Machine-learning estimates (not calculations).

Calculations on the neutral fluorine vacancy in DySeF (P4/nmm) (F-rich) with ML-DFT-r2SCAN yield a formation enthalpy of 6.22 eV.

Calculations on the neutral sulfur vacancy in RbCsAs$_{2}$S$_{4}$ (C2) (S-rich) with ML-r2SCAN+rVV10 yield a formation enthalpy of 1.07 eV.

With ML-DFT-r2SCAN, we obtain for a neutral single vacancy in palladium (P6$_{3}$/mmc) (Pd-rich) a formation enthalpy of 1.03 eV.

Calculations on a neutral Cu vacancy in Ca2CdCuO4 (P21/c) (Cu-rich) with ML-r2SCAN+U yield a formation enthalpy of 2.11 eV.

With ML-DFT-r2SCAN, we obtain for the neutral oxygen vacancy in Ac$_{3}$AsO$_{3}$ (R3c) (O-rich) a formation enthalpy of 6.61 eV.

Calculations on the neutral oxygen vacancy in SnMnCdO$_{4}$ (Imma) (O-rich) with ML-r2SCAN+U yield a formation enthalpy of 3.84 eV.

With ML-r2SCAN+rVV10, we obtain for the neutral silver vacancy in Mg$_{5}$Sn$_{5}$Ag$_{8}$Li$_{2}$S$_{20}$ (I$\bar{4}$) (Ag-rich) a formation enthalpy of 1.25 eV.

Calculations on a neutral S vacancy in Ag7AsS6 (P213) (S-rich) with ML-DFT-r2SCAN yield a formation enthalpy of 0.75 eV.

With ML-DFT-r2SCAN, we obtain for the neutral nitrogen vacancy in BeCa$_{6}$AsN$_{2}$ (Pmn2$_{1}$) (N-rich) a formation enthalpy of 2.95 eV.

With ML-DFT-r2SCAN, we obtain for the neutral yttrium vacancy in Sn$_{8}$Ga$_{2}$Y$_{10}$Ge$_{7}$ (Ibca) (Y-rich) a formation enthalpy of 3.34 eV.

Calculations on a neutral Co vacancy in CoGe (P213) (Co-rich) with ML-DFT-r2SCAN yield a formation enthalpy of 0.22 eV.

With ML-r2SCAN+rVV10, we obtain for a neutral Bi vacancy in BiSc7Te12 (C2/m) (Bi-rich) a formation enthalpy of 1.35 eV.